crystal; symmetry; theory; electron mass (along c) [m_e]
Ca4VGe4O12; P42212; ML-r2SCAN+U; 0.49